| Formula | Space group | Functional | T_vis of a 10 nm film [%] |
|---|---|---|---|
| Ge4 Pd1 Pt3 Zn2 | Amm2, #38 | ML-r2SCAN | 22.6 |
| In2 La1 Sb4 Sr2 | C2/m, #12 | ML-r2SCAN+rVV10 | 31.3 |
| Au1 Bi3 Se2 | Cmmm, #65 | ML-r2SCAN | 14.1 |
| As2 Ga4 Ge1 Sb3 Y1 | P-3m1, #164 | ML-r2SCAN | 28.3 |